Properties predicted by machine learning for known or invented materials (not first-principles results)

Q: What does ML-r2SCAN+rVV10 shifted to the HSE06 gap give for Ag7AuSi2O8 (P1, no. 1)?
A: The direct absorption onset at α = 10 μm⁻¹ is 3.1 eV.

Task: estimate the ML-r2SCAN+U result for Fe2Cr3O12 (P-1) (at 300 K).
Answer: κ_lat (grain size 100 nm) 1.2 W m⁻¹ K⁻¹

Task: estimate the ML-DFT-r2SCAN result for BaLaMgSn6 (C2/m, no. 12).
Answer: binding energy per atom relative to free atoms (SOC included) 3.3 eV per atom

Q: What does ML-DFT-r2SCAN give for ordered Ba0.5Ca0.5Mn2As1.5P0.5 (R-3m, no. 166)?
A: The mean-field critical temperature is 1390 K.